Neural-network predictions for possibly hypothetical materials

We ran ML-r2SCAN+rVV10 on VW3Se5S3 (space group R3m) and found that its incompressibility is 53 GPa.